Surrogate-model predictions

| crystal | symmetry | system | theory | remark | result |
|---|---|---|---|---|---|
| wurtzite ZnO | - | S on O's site next to interstitial Ni | estimated HSE06 | shallow levels aren't counted | ε(+2/+1) − E_V 0.98 eV |
| 4H-SiC | - | first-neighbour pair formed by Ga at a site normally held by Si and Bi at a site normally held by Si | estimated HSE06 | - | energy lowering upon pairing, Bi_Si(-1) + Ga_Si(-1) → Bi_Si–Ga_Si(-2) -0.34 eV |
| HfSiO4 | I41/amd | complex of a N_O substitution and substitutional zirconium on the silicon sublattice | ML-predicted HSE06 | shallow levels aren't counted | energy of the -1/-2 transition above the valence band top 7.23 eV |
| alpha-quartz SiO2 | P3221 | iodine on the oxygen site paired with selenium in place of one oxygen atom | estimated HSE06 | - | energy released by the reaction I_O(+2) + Se_O(+1) → I_O–Se_O(+3) -0.15 eV |